Estimated by a model fitted to DFT

* monoclinic gallia, Fe–C defect pair (Fe_Ga–C_Ga): surrogate hybrid DFT (HSE06) (remark: shallow levels aren't counted) E(+/0) - E_VBM 3.18 eV
* theta-Al2O3 (C2/m), Hf on Al's site next to I on O's site: estimated hybrid DFT (HSE06) (remark: shallow levels aren't counted) E(3+/2+) - E_VBM 0.1 eV
* hafnium dioxide (Pca21, No. 29), C–F defect pair (C_i–F_O): surrogate hybrid DFT (HSE06) binding energy (neutral defects, energy cost of separating the pair) 2.33 eV
* tetragonal germanium oxide, Ni–Ga defect pair (Ni_i–Ga_Ge): surrogate hybrid DFT (HSE06) binding energy ((Ga_Ge–Ni_i)^• formed from Ga_Ge′ + Ni_i^••, energy cost of separating the pair) 1.09 eV
* zinc-blende boron nitride, Mg–C defect pair (Mg_B–C_N): ML-predicted hybrid DFT (HSE06) (remark: shallow levels aren't counted) E(+/0) - E_VBM 0.43 eV
* B3 aluminium arsenide, O–vacancy defect pair (O_i–V_As): ML-predicted hybrid DFT (HSE06) (remark: shallow levels aren't counted) E(+/0) - E_VBM 1.35 eV
* 4H-carborundum, N–B defect pair (N_i–B_C): estimated hybrid DFT (HSE06) (remark: shallow levels aren't counted) E(-/2-) - E_VBM 2.86 eV
* wurtzite GaN (P63mc), Ge on Ga's site next to Zn on Ga's site: estimated hybrid DFT (HSE06) binding energy ((Ge_Ga–Zn_Ga)^× formed from Ge_Ga^• + Zn_Ga′, energy cost of separating the pair) 0.52 eV
* quartz (silicon(IV) oxide) (P3221, No. 154), Sn–Cd defect pair (Sn_Si–Cd_Si): estimated hybrid DFT (HSE06) binding energy (p-type limit, EF = Ev, energy cost of separating the pair) 0.32 eV
* ZnS (F-43m), Ge migration by the vacancy mechanism, zinc-blende, on Zn's site, paired with a vacancy of Zn, charge -2: ML-predicted DFT (r2SCAN) migration barrier 1.61 eV
* bixbyite In2O3 (Ia-3), Mo on In's site next to interstitial vanadium (V, which isn't a vacancy): ML-hybrid DFT (HSE06) (remark: shallow levels aren't counted) E_CBM - E(3+/2+) 0.89 eV
* monoclinic zirconium oxide (P21/c, No. 14), Na–Mg defect pair (Na_i–Mg_Zr): ML-predicted hybrid DFT (HSE06) (remark: shallow levels aren't counted) E(+/-) - E_VBM 1.09 eV
* wurtzite zinc monoxide, Na–Zr defect pair (Na_i–Zr_Zn): estimated hybrid DFT (HSE06) (remark: shallow levels aren't counted) E_CBM - E(3+/+) 0.16 eV
* B1 magnesium monoxide, P–P defect pair (P_O–P_O): ML-estimated hybrid DFT (HSE06) (remark: shallow levels aren't counted) E_CBM - E(6+/4+) 6.48 eV
* gallium monoarsenide (F-43m, No. 216), migration of the vanadium interstitial, zinc-blende, neutral charge state: ML-DFT (r2SCAN) migration barrier 1.06 eV
* zinc-blende SiGe (F-43m), I on Si's site next to interstitial O, an ordered alloy: ML-estimated hybrid DFT (HSE06) binding energy (n-type limit, EF = Ec, energy cost of separating the pair) 0.31 eV